Predictions of a model fitted to DFT (not first-principles results).

SnCrRh2 (I4/mmm, #139); ML-PBEsol; ρ(300 K): 60 uOhm cm
In4Pd2SrBa (Amm2, #38); ML-r²SCAN; ρ(300 K): 29.9 uOhm cm
Sn3GaAlSc6Zr (Pm, #6); ML-PBEsol + SOC; ρ(300 K): 73 uOhm cm
PtNbC (P4mm, #99); ML-r²SCAN; ρ(300 K): 20.6 uOhm cm